Estimates, from a fitted model

Columns: ML-estimated bandgap [electronvolts]; ML-estimated heat of formation [eV atom⁻¹]; ML-estimated elastic modulus [GPa]; ML-estimated highest phonon frequency [wavenumbers]
Ba₁.₄₄₉₆Sr₀.₃₆₂₄H₂.₆₁₈Br | 3.07, -1.2, 48.0, 1000
In₀.₉Al₀.₁Br | 2.04, -0.78, 20.3, 220
MgGeP₂ (magnesium germanium phosphide) | 2.08, -0.41, 87, 400
CuMnRbCsCl₆ | 2.07, -1.7, 23.2, 330
V₂Gd₂Yb₂Se₅O₁₈ | 2.61, -2.3, 99, 880
SrNaF₃ | 10.41, -3.7, 73, 380
LiMg₀.₅Cd₀.₅Bi | 0.15, -0.41, 53, 270
AgTl2AsS4 | 1.88, -0.23, 29.5, 390
Sc₂Sr₂S₅ | 2.55, -2.3, 86, 380
Ba₄LiIn₀.₇₅Ga₄.₂₅Se₁₂ | 2.50, -1.4, 46.6, 370
Sn₀.₂Ge₀.₈Se | 1.01, -0.32, 40.8, 220
Ga₃In₂Y₃O₁₂ | 4.22, -2.8, 198, 720
BiBa₃S₄Cl | 2.19, -1.9, 48.7, 330
Re₆Se₈HgBr₃ (space group P2₁/c, No. 14) | 1.32, -0.44, 37.2, 320
ZnTaNO2 (space group Pnma) | 2.65, -1.9, 244, 840
Fe₀.₉Ga₁.₁O₃ | 2.34, -2.0, 234, 700
W₃Y₂Ba₆O₁₈ | 3.77, -3.1, 152, 880
Ca₃As₂ (calcium arsenide) | 1.56, -1.3, 61, 240
Dy₀.₀₁Lu₀.₉₉GaO₃ | 4.77, -3.1, 224, 710
KCo(NO2)3 | 2.58, -0.70, 39.8, 1500
TmNa₃Sb₂ | 0.77, -0.72, 51, 190
Ba₂Co₀.₀₈Mg₀.₉₂MoO₆ | 2.06, -2.9, 199, 790
Na₀.₀₂Tl₁.₉₈Zn₃Se₄ | 1.95, -0.65, 44.8, 230
Nb₂O₉Te₂ (space group Fdd2, No. 43) | 3.26, -2.1, 93, 930